Formula	Symmetry	Case	Method	Remark	Result
rhombohedral Zr6OHf	R32	-	ML-r2SCAN	-	ρ(300 K) 88 μΩ·cm
Si24Zr7.1Y2.7O66.2 glass	-	-	ML-r2SCAN	a learned potential made the glass	zero-frequency dielectric constant 6.82
monoclinic KGa(SO4)2	C2/m	-	ML-r²SCANh	without LO-TO splitting	maximum zone-center phonon frequency (no LO-TO splitting) 1320 cm^-1
triclinic Li4Ti2Si3O12	P-1	-	ML-r2SCAN	-	estimated band gap 3.63 eV
cubic Zn4P6N12O	I-43m	fluorine-for-oxygen substitution	ML-r²SCAN with HSE06 band edges	further charges may be stable	(0/−) thermodynamic transition level above the valence band edge 3.68 eV
orthorhombic FeAl2BO6(1 1 1)	Pnma	-	ML-r2SCAN	-	surface energy σ 1.58 J/m^2
trigonal La6Ir2Pt	P-31m	-	ML-r2SCAN	-	formation enthalpy -0.73 eV/atom
Al24.4B19.2O38.3N18 glass	-	-	ML-r²SCAN+rVV10	a learned potential made the glass	energy of formation ΔEf -2.29 eV/atom
trigonal PbGeO4	P-3m1	-	ML-r2SCAN	-	B0 85 GPa
Hf17.7Si12.7Zr3O66.7 glass	-	-	ML-r²SCAN+rVV10	a learned potential made the glass	Young's modulus E 106 GPa
tetragonal RhNi2Au	P4/mmm	-	ML-r²SCAN, from the Fermi surface	-	average plasma frequency 6.02 eV
hexagonal Rb6MoP4(21-30)	P63mc	from the bulk band edges	ML-HSE06	-	ionization energy 2.11 eV
NiAl (110)/HfS2 monolayer	-	-	ML-r²SCAN+rVV10	-	rigid work of separation 0.57 J/m^2
tetragonal KLi3VBiO6	I-42m	-	ML-r²SCAN+rVV10	-	formation enthalpy -2.20 eV/atom
rhombohedral Sr2Fe3RhO8	R-3m	-	ML-r²SCAN+U	without LO-TO splitting	maximum zone-center phonon frequency (no LO-TO splitting) 656 cm^-1
Ti3PtO	Cmcm	Ti and Pt on each other's sites, charge: 0	ML-r2SCAN	-	energy required to interchange two atoms on nearby lattice sites 2.60 eV